cubic Mg₄BaTe₅(2 2 1) surface (No. 198) | ML-RPBE | RPBE ΔE_ads(*O) 0.26 eV
tetragonal Y₂C₂Te(1 1 0) surface (No. 141) | an ML model of the study of adsorption in HSE06 (starting from r2SCAN's structures) | energy of hydrogen adsorption with the Heyd–Scuseria–Ernzerhof (HSE06) functional -0.26 eV
tetragonal AlNi₆Co(2 1 2) surface (No. 123) | an ML model of the study of adsorption in HSE06+D4 (starting from r2SCAN's structures) | CO adsorption energy (HSE06+D4) -2.09 eV
TiRuC2 (R-3m), (10-14) surface | an ML model of the study of adsorption in HSE06+D4 (starting from r2SCAN's structures) | energy of adsorption of hydrogen from D4-corrected HSE06 -0.67 eV
Ti3Ag4C2 (P-3m1), (01-11) surface | ML-DFT-r2SCAN | E_ad of F using r²SCAN -2.24 eV
orthorhombic Ga₂MgSe₄(0 3 1) surface (No. 31) | an ML model of the study of adsorption in HSE06+D4 (starting from r2SCAN+rVV10's structures) | CO adsorption energy (HSE06+D4) -0.61 eV
Mg4CuAg3Rh4Au4 (P-1), (101) surface | ML-RPBE | RPBE ΔE_ads(*N) 0.35 eV
Bi4MnSe7 (Cm), (001) surface | an ML model of the study of adsorption in HSE06 (starting from r2SCAN+rVV10's structures) | energy of sulfur adsorption with the Heyd–Scuseria–Ernzerhof (HSE06) functional 0.78 eV